intermetallic Ti$_{4}$CoCu (space group #124) by ML-r2SCAN meta-GGA -> highest spin moment in any atom-centred sphere 0.4 μB
nickel vanadium oxide NiVO$_{3}$ (space group #2) by ML-r2SCAN+U -> highest spin moment in any atom-centred sphere 1.6 μB
ytterbium iridium arsenide YbIr$_{3}$As$_{2}$ (space group #191) by ML-r2SCAN meta-GGA -> highest spin moment in any atom-centred sphere 0.3 μB
intermetallic Ti$_{6}$OsSn$_{2}$ (space group #189) by ML-r2SCAN meta-GGA -> highest spin moment in any atom-centred sphere 0.6 μB
La$_{6}$Ga$_{6}$Mo$_{3}$IrO$_{24}$ (space group #2) by ML-r2SCAN meta-GGA -> highest spin moment in any atom-centred sphere 1.6 μB
K$_{2}$YMnAuSe$_{3}$S (space group #160) by ML-r2SCAN+rVV10 -> highest spin moment in any atom-centred sphere 4.2 μB
Ca2Co3CrS8 (space group R-3m) by ML-r2SCAN meta-GGA -> highest spin moment in any atom-centred sphere 2.7 μB
sodium iron silver phosphide Na$_{2}$FeAgP (space group #123) by ML-r2SCAN meta-GGA -> highest spin moment in any atom-centred sphere 2.6 μB